Estimates for ideal, clean interfaces

Fd-3m Pd13Te3(111) on P63/mmc Co(0001)
functional: estimated r2SCAN+rVV10
work of separation: 2.89 J/m^2

TiTc(110)/SiC(110) (F4̄3m)
functional: estimated r2SCAN+rVV10
remark: this method failed a lab check: work of separation
work of separation: 5.41 J/m^2

ε-GaSe(0001)/BP(111)A
functional: estimated r2SCAN+rVV10
work of separation: 0.3 J/m^2

Ba₃SnO(100)/LaN(100)
functional: estimated r2SCAN+rVV10
remark: this method failed a lab check: work of separation
work of separation: 1.2 J/m^2

InI(001)/CaCrO₄(100)
functional: estimated r2SCAN+rVV10
work of separation: 0.52 J/m^2

PbCl₂(100)/NaF(100)
functional: estimated r2SCAN+rVV10
work of separation: 0.16 J/m^2

Fm-3m Al(110) on P-31m Ta2N(10-10)
functional: estimated r2SCAN+rVV10
work of separation: 3.32 J/m^2

Th(100)/SrHfO₃(101)
functional: estimated r2SCAN+rVV10
remark: this method failed a lab check: work of separation
work of separation: 1.41 J/m^2

TiSi₂(010) (Fddd)/TeO₃(0001)
functional: estimated r2SCAN+rVV10
remark: this method failed a lab check: work of separation
work of separation: 5.51 J/m^2

P63/mmc Tm(0001) on Fm-3m NaCl(100)
functional: estimated r2SCAN+rVV10
remark: this method failed a lab check: work of separation
work of separation: 0.5 J/m^2

P42/mnm MoO2(101) on C2/m NbSb2(20-1)
functional: estimated r2SCAN+rVV10
work of separation: 1.16 J/m^2

LuMg(110)/TaB₂(101̄2)
functional: estimated r2SCAN+rVV10
work of separation: 3.88 J/m^2

Pt₂Te₃(0001)/KN₃(100)
functional: estimated r2SCAN+rVV10
remark: this method failed a lab check: work of separation
work of separation: 0.23 J/m^2

P-6m2 WN(10-10) on Pm-3m PbTiO3(110)
functional: estimated r2SCAN+rVV10
remark: this method failed a lab check: work of separation
work of separation: 0.94 J/m^2

Ag₃Sn(001)/MgPd(110)
functional: estimated r2SCAN+rVV10
work of separation: 1.88 J/m^2

Nb(110)/LaRh(001)
functional: estimated r2SCAN+rVV10
work of separation: 2.9 J/m^2

TaAs(101)/Ta₂C(0001)
functional: estimated r2SCAN+rVV10
work of separation: 4.14 J/m^2

Pd(111) on N-ended Ti3AlN(001) (antiperovskite structure)
functional: estimated r2SCAN+rVV10
remark: this method has passed no lab check, and failed one on pairs that react
work of separation: 4.1 J/m^2

AcH₂(110)/Nb₂Se₃(101̄)
functional: estimated r2SCAN+rVV10
work of separation: 1.46 J/m^2

WB₂(0001)/InS(101)
functional: estimated r2SCAN+rVV10
remark: this method failed a lab check: work of separation
work of separation: 3.04 J/m^2

R-3m BaSiF6(10-10) on I-42d SiO2(001)
functional: estimated r2SCAN+rVV10
work of separation: 0.78 J/m^2

Cmc21 WP2(010) on I4/mcm Zr2Si(001)
functional: estimated r2SCAN+rVV10
work of separation: 3.73 J/m^2

Pnma MoGe2(100) on P-421m BaS3(100)
functional: estimated r2SCAN+rVV10
remark: this method failed a lab check: work of separation
work of separation: 1.52 J/m^2

Fddd Sc2Te3(001) on R-3m NaInSe2(10-14)
functional: estimated r2SCAN+rVV10
work of separation: 0.41 J/m^2